Surrogate-model predictions

At the estimated r²SCAN+rVV10 level, hexagonal Nb$_4$AlC$_3$(0001) grown on rhombohedral RbErS$_2$(0001) (remark: this method failed a lab check: work of separation) shows an ideal work of separation (W$_{sep}$) of 0.37 J/m2.
According to estimated r²SCAN+rVV10, fcc Pd(110) grown on half-Heusler NbFeSb(110) (remark: this method failed a lab check: work of separation) has an ideal work of separation (W$_{sep}$) of 3.57 J/m2.
According to estimated r²SCAN+rVV10, Cu3Au-type PaIr$_3$(100) grown on CsCl-type PrCd(111) has an ideal work of separation (W$_{sep}$) of 4.06 J/m2.
At the estimated r²SCAN+rVV10 level, orthorhombic BaPbO$_3$(001) grown on orthorhombic LaOS(201) shows an ideal work of separation (W$_{sep}$) of 1.37 J/m2.
According to estimated r²SCAN+rVV10, monoclinic NbTe$_2$(20$\bar{1}$) grown on monoclinic PbTi$_3$O$_7$(001) (remark: this method failed a lab check: work of separation) has an ideal work of separation (W$_{sep}$) of 0.45 J/m2.
According to estimated r²SCAN+rVV10, trigonal SrMg$_2$As$_2$(10$\bar{1}$1) grown on hexagonal SrAgP(10$\bar{1}$0) has an ideal work of separation (W$_{sep}$) of 0.82 J/m2.
According to estimated r²SCAN+rVV10, tetragonal Sn(100) grown on rhombohedral SrNiF$_6$(10$\bar{1}$0) (remark: this method failed a lab check: work of separation) has an ideal work of separation (W$_{sep}$) of 1.59 J/m2.
According to estimated r²SCAN+rVV10, cubic Fe$_4$N(111) grown on trigonal TiSe$_2$(0001) has an ideal work of separation (W$_{sep}$) of 1.8 J/m2.